La3YCd12P12 in C2/m
functional: ML-r2SCAN meta-GGA
ΔEf: -0.64 eV atom⁻¹

Sr3Fe2Sn3 in C2221
functional: ML-r2SCAN meta-GGA
estimated band gap: 0.00 eV

PbSn0.25Hf0.75O3/CaTi0.5Hf0.5O3 interface, coherently strained to (001)-oriented Ba0.5Sr0.5TiO3
functional: an ML model of a dielectric-dependent hybrid+SOC
remark: this method failed a lab check
CBM of the second layer relative to the first layer: 0.81 eV

Tl3I2Br in Immm
functional: ML-r2SCAN+rVV10
estimated band gap: 2.31 eV

Zr25Ti8.3O66.7 glass
functional: ML-r2SCAN with HSE06's shift
remark: a learned potential made the glass; this method failed a lab check
estimated band gap energy by the Tauc method: 4.39 eV

amorphous Si73Ta27 oxynitride with 36% N
functional: an ML model of a learned potential
density: 4.15 g cm⁻³

SnScO3 in C2, Zn_i
functional: an ML model of the study of a defect (r2SCAN, against HSE06's band edges)
remark: further charges may be stable
defect formation energy E_f (EF at midgap, most favorable chemical potentials): 1.95 eV

arsenic-tellurium-selenium glass (44 at.% As, 41 at.% Te and 15 at.% Se)
functional: ML-r2SCAN+rVV10
remark: a learned potential made the glass
tensile modulus: 18.6 GPa

CuAs2O6 in C2/m, at a temperature of 300 K
functional: ML-r2SCAN+U
isotope-pure lattice thermal conductivity (LTC): 16.4 W/m-K

silver-phosphorus-sulfur glass (18 at.% Ag, 41 at.% P and 41 at.% S)
functional: ML-r2SCAN+rVV10
remark: a learned potential made the glass
tensile modulus: 33.4 GPa

Sr3S2F2(110) in I213
functional: ML-r2SCAN+D4
VBM depth below vacuum: 4.71 eV

monolayer ZrS2/Cr (110)
functional: ML-r2SCAN+rVV10 with HSE06 band edges
remark: this method failed a lab check
Schottky barrier to the conduction band: 0.65 eV

TaAg9Sb2Te12 in Cm
functional: ML-r2SCAN+rVV10
ΔEf: -0.06 eV atom⁻¹

monolayer TiS3/Al (111)
functional: ML-r2SCAN+rVV10 with HSE06 band edges
remark: this method failed a lab check
Schottky barrier to the conduction band: 0.16 eV

CsGaAs2O7 in P-1
functional: ML-HSE06 hybrid DFT
optical dielectric constant: 2.83

GdAgO2 in P63/mmc, O_Gd
functional: ML-r2SCAN with HSE06 band edges
remark: further charges may be stable
donor level (+/0) above Ev: 0.82 eV